{"compound": "Nb3Pb on amorphous HfO2", "method": "ML-r2SCAN meta-GGA", "remark": "a learned potential made the glass; this method failed a lab check", "gate electrode EWF [eV]": 4.01}